compound	space group	method	result
Mn$_{24}$Fe$_5$ intermetallic	I-43m, cubic	ML-DFT-r2SCAN	average linear thermal expansion coefficient at 300 K 16.1 10⁻⁶/K
Mg7Cu6MoO10	P2	ML-r2SCAN, quasi-harmonic to first order	mean linear thermal expansion coefficient at 300 K from r2SCAN 8.4 10⁻⁶/K
Gd$_2$CBr	R3m, rhombohedral	ML-r2SCAN, quasi-harmonic to first order	mean linear thermal expansion coefficient at 300 K from r2SCAN 12.5 10⁻⁶/K
Ta$_4$ZnGaC$_2$ (tantalum zinc gallium carbide)	P-6m2, hexagonal	ML-DFT-r2SCAN	average linear thermal expansion coefficient at 300 K 6.8 10⁻⁶/K
AlGaP$_2$ (aluminum gallium phosphide)	F-43m, cubic	ML-r2SCAN+rVV10, quasi-harmonic to first order	mean linear thermal expansion coefficient at 300 K from r2SCAN 4.0 10⁻⁶/K
Hf$_4$In$_2$C$_3$ (hafnium indium carbide)	P-3m1, trigonal	ML-DFT-r2SCAN	average linear thermal expansion coefficient at 300 K 7.9 10⁻⁶/K
PaB$_2$C$_2$	P4/mbm, tetragonal	ML-r2SCAN, quasi-harmonic to first order	mean linear thermal expansion coefficient at 300 K from r2SCAN 5.4 10⁻⁶/K
ZnBPS	R3m, rhombohedral	ML-r2SCAN+rVV10, quasi-harmonic to first order	mean linear thermal expansion coefficient at 300 K from r2SCAN 5.1 10⁻⁶/K
NbAl$_2$Pd intermetallic	P4/nmm, tetragonal	ML-r2SCAN, quasi-harmonic to first order	mean linear thermal expansion coefficient at 300 K from r2SCAN 9.3 10⁻⁶/K
La$_4$IrHg intermetallic	F-43m, cubic	ML-DFT-r2SCAN	average linear thermal expansion coefficient at 300 K 12.1 10⁻⁶/K
Mn2CoZnN	P4/mmm	ML-r2SCAN, quasi-harmonic to first order	mean linear thermal expansion coefficient at 300 K from r2SCAN 11.4 10⁻⁶/K
Ag$_2$ZnSnS$_4$ (silver zinc tin sulfide)	I-42m, tetragonal	ML-DFT-r2SCAN	average linear thermal expansion coefficient at 300 K 6.3 10⁻⁶/K
CaCo intermetallic	P2/m, monoclinic	ML-DFT-r2SCAN	average linear thermal expansion coefficient at 300 K 14.3 10⁻⁶/K
Al$_{12}$Ga$_3$Re$_8$Ag intermetallic	I4$_1$/amd, tetragonal	ML-r2SCAN, quasi-harmonic to first order	mean linear thermal expansion coefficient at 300 K from r2SCAN 7.8 10⁻⁶/K
SmNa<sub>3</sub>Sb<sub>2</sub>	Ia-3	ML-r2SCAN+rVV10, quasi-harmonic to first order	mean linear thermal expansion coefficient at 300 K from r2SCAN 19.3 10⁻⁶/K
CuAgSbAu	P3, trigonal	ML-r2SCAN, quasi-harmonic to first order	mean linear thermal expansion coefficient at 300 K from r2SCAN 22.5 10⁻⁶/K